Learned estimates of DFT results:

When S diffusing interstitially in tin(II) sulfate (space group P2$_{1}$/m) (ion charge: 1, path: the easiest) is calculated with ML-HSE06 on a learned potential's paths, the migration energy ΔE$_{m}$ is 0.77 eV.